Estimated by a model fitted to DFT

With surrogate r2SCAN+rVV10, we obtain for Pm3̄m LiTl(100) with a P4₂/n Nb₃Si(100) overlayer a work of separation of 2.04 J/m2.
Calculations on Pm3̄m Cu₃Au(110) with a P4/mmm CuAu(001) overlayer with surrogate r2SCAN+rVV10 yield a work of separation of 3.41 J/m2.
Calculations on Pnma Na₂S₅(110) with a R3̄c LaCuO₃(011̄2) overlayer with surrogate r2SCAN+rVV10 (remark: this method failed a lab check: work of separation) yield a work of separation of 1.44 J/m2.
With surrogate r2SCAN+rVV10, we obtain for Fm3̄m CaO(100) with an I4/mmm Mn₂Au(103) overlayer (remark: this method failed a lab check: work of separation) a work of separation of 1.05 J/m2.